compound	symmetry	theory	result
AcC3N5	#19	ML-hybrid DFT (HSE06)	electronic permittivity 3.40
Be2GaGeSiN5	#5	ML-HSE06, on the structure from r2SCAN	electronic permittivity in HSE06 4.67
Na6BaO4	#137	ML-hybrid DFT (HSE06)	electronic permittivity 2.90
C17H10BrNO4	P21	ML-r2SCAN+U and HSE06	electronic permittivity 3.11
C10H6O6	#15	ML-DFT (r2SCAN)	electronic permittivity by r2SCAN 3.06
Ca2MnSe3	#44	ML-hybrid DFT (HSE06)	electronic permittivity 4.38
LiSr2BrO6	#225	ML-DFT (r2SCAN)	electronic permittivity 3.63
LiAl2PS2	#58	ML-DFT (r2SCAN)	electronic permittivity by r2SCAN 4.78
Ni2RuF8	C2/m	ML-r2SCAN and HSE06	electronic permittivity 2.68
AgBeNbO4	#82	ML-hybrid DFT (HSE06)	electronic permittivity 3.43
Ba3HfAl2O8	#225	ML-hybrid DFT (HSE06)	electronic permittivity 3.64
CsTaWO6	#14	ML-DFT (r2SCAN)	electronic permittivity 4.03
FeTaO4	#65	ML-DFT (r2SCAN)	electronic permittivity by r2SCAN 6.02
CaIn2HfO6	#146	ML-DFT (r2SCAN)	electronic permittivity 4.06
GaNbO4	#15	ML-DFT-PBEsol	electronic permittivity 5.18
ZnScInS4	#74	ML-hybrid DFT (HSE06)	electronic permittivity 6.19
NaCuF3	#127	ML-r2SCAN and HSE06	electronic permittivity 2.26
Mg2NH	R-3m	ML-r2SCANh	electronic permittivity 4.37
Al5Tl2Cd2B5O20	#7	ML-DFT (r2SCAN)	electronic permittivity by r2SCAN 3.63
KYF4	#62	ML-hybrid DFT (HSE06)	electronic permittivity 2.16
NiSb2O4	#135	ML-DFT (r2SCAN)	electronic permittivity by r2SCAN 4.83
Sr9Ca6As2P3N5	Pc	ML-hybrid DFT (HSE06)	electronic permittivity 6.58
AsVO5	#43	ML-DFT (r2SCAN)	electronic permittivity by r2SCAN 3.31
CsGaO2	C2/m	ML-hybrid DFT (HSE06)	electronic permittivity 2.95